Estimates for ideal, clean interfaces

Cu(111) coating on β-NaFeO2-type LiGaO2(010) by ML-predicted r2SCAN+rVV10 (remark: this method failed a lab check: a work of adhesion's change between two substrates) => work of separation 1.29 J/m²
F-43m AlAs(100) with a P21/c ZnAs2(100) overlayer by ML-predicted r2SCAN+rVV10 => work of separation 1.06 J/m²